Estimates from a network trained on simulations for materials that may not exist.

ML-r²SCAN run on amorphous Si19Ge19S46Se16 (remark: a learned potential made the glass) finished: ε(0) = 7.45
ML-r²SCAN run on amorphous SiBON (31.8 at.% Si, 5.2 at.% B, 46.7 at.% O and 16.4 at.% N) (remark: a learned potential made the glass) finished: ε(0) = 4.64
ML-r²SCAN run on amorphous LaSiBaON (22.6 at.% La, 11.7 at.% Si, 6.1 at.% Ba, 51.8 at.% O and 7.7 at.% N) (remark: a learned potential made the glass) finished: ε(0) = 19.1
ML-r²SCAN run on amorphous indium tellurium oxide (In0.52Te0.48O1.74) (remark: a learned potential made the glass) finished: ε(0) = 16.9
ML-r²SCAN run on amorphous lanthanum tantalum barium oxide (La0.66Ta0.26Ba0.08O1.72) (remark: a learned potential made the glass) finished: ε(0) = 22.6
ML-r²SCAN run on amorphous SiB0.914C0.943 (2.035 g/cc) (remark: a learned potential made the glass) finished: ε(0) = 13.2
ML-r²SCAN run on amorphous SiO2–Y2O3–CaO (63.6 mol% SiO2, 13.6 mol% Y2O3, 22.7 mol% CaO) (remark: a learned potential made the glass) finished: ε(0) = 8.9
ML-r²SCAN run on amorphous SiLaAlON (18.5 at.% Si, 15.7 at.% La, 6 at.% Al, 40.7 at.% O and 19.2 at.% N) (remark: a learned potential made the glass) finished: ε(0) = 15.0
ML-r²SCAN run on amorphous Ag51Ge23Nb16Ga10 oxide (remark: a learned potential made the glass) finished: ε(0) = 15.5
ML-r²SCAN run on amorphous Ta74Sr16Al10 oxide (remark: a learned potential made the glass) finished: ε(0) = 16.3
ML-r²SCAN run on amorphous Co78Al22 oxynitride with 82% N (remark: a learned potential made the glass) finished: ε(0) = 15.7
ML-r²SCAN run on amorphous Zr-As-S-Se (28 at.% As, 24 at.% S and 18 at.% Se, balance Zr) (remark: a learned potential made the glass) finished: ε(0) = 20.5
ML-r²SCAN run on amorphous Si26Ge18Te56 (remark: a learned potential made the glass) finished: ε(0) = 14.9
ML-r²SCAN run on amorphous Ti49Zr29Si22 oxide (remark: a learned potential made the glass) finished: ε(0) = 18.4
ML-r²SCAN run on amorphous SiAlZrON (15 at.% Si, 14.2 at.% Al, 8.2 at.% Zr, 51.9 at.% O and 10.6 at.% N) (remark: a learned potential made the glass) finished: ε(0) = 9.7
ML-r²SCAN run on amorphous Hf27Zr25Al25Sb23 oxynitride with 40% N (remark: a learned potential made the glass) finished: ε(0) = 21.5